Rough figures, taken from calculations and perturbed at random

Task: estimate the approximate HSE06 result for Si on Al's site next to a vacancy of Al in α-Al2O3 (remark: Si_Al–v_Al can rearrange into a lower defect; v_Al can rearrange into a lower defect).
Answer: defect-pair binding energy for Si_Al(+1) + v_Al(-1) → Si_Al–v_Al(0) 0.83 eV

Q: What does approximate HSE06 give for a complex of an extra Cl atom between lattice sites and the Sb-on-Si substitution at nearest-neighbour separation in silicon (remark: Sb_Si–Cl_i(+2) is lower with its parts further apart)?
A: The binding energy for Sb_Si(+1) + Cl_i(+1) → Sb_Si–Cl_i(+2) is -0.51 eV.